Estimates, from a fitted model

compound | ML-estimated direct band gap [eV]
Al<sub>0.306</sub>In<sub>1.96</sub>Ga<sub>1.02</sub>B<sub>0.714</sub>P<sub>4</sub>: 2.03
Ba2Sr2SnSe2: 0.98
Li4SnO4: 4.97